Surrogate-model predictions for materials that may not exist.

Q: What does ML-r²SCAN with HSE06's shift give for a-Si21.1La6Y5.3Zr2.8O64.8 (remark: a learned potential made the glass; this method failed a lab check)?
A: The predicted Tauc gap is 6.11 eV.